- Ti8Al3Si3Bi3B (P63/mcm), (0001) surface: ML-r2SCAN E<sub>vac</sub> − E<sub>F</sub> 4.11 eV